At the ML-r²SCAN level, the (100) face of orthorhombic V2Pd3Se8 [Pbam, no. 55] shows an E_surf of 0.17 J m-2.
At the ML-r²SCAN+rVV10 level, the (11-20) face of rhombohedral Nb4MoSe10 [R3m, no. 160] shows an E_surf of 1.18 J m-2.
According to ML-r²SCAN, the (01-1) face of triclinic Ca11AuW6O24 [P1, no. 1] has an E_surf of 1.01 J m-2.
According to ML-r²SCAN+rVV10, the (100) face of triclinic C2H7GdO8S [P-1, no. 2] has an E_surf of 0.38 J m-2.
According to ML-r²SCAN, the (31-2) face of monoclinic ZnGa17N18 [Cm, no. 8] has an E_surf of 1.75 J m-2.
According to ML-r²SCAN, the (001) surface of LaZn8Al4 [I4/mmm] has an E_surf of 0.96 J m-2.
At the ML-r²SCAN+rVV10 level, the (100) face of tetragonal CdInAlO4 [I-4, no. 82] shows an E_surf of 1.39 J m-2.
According to ML-r²SCAN, the (40-41) face of rhombohedral La3Ce3Zn5In5O24 [R-3, no. 148] has an E_surf of 1.02 J m-2.
According to ML-r²SCAN, the (111) face of orthorhombic Ta5Al3B [Pmn21, no. 31] has an E_surf of 2.64 J m-2.
At the ML-r²SCAN level, the (110) surface of Pt3O3N2 [Cmc21] shows an E_surf of 1.26 J m-2.
According to ML-r²SCAN, the (01-12) face of rhombohedral V3W3Sn2 [R32, no. 155] has an E_surf of 2.37 J m-2.
At the ML-r²SCAN level, the (0001) face of hexagonal Mn5CN4 [P-6m2, no. 187] shows an E_surf of 1.73 J m-2.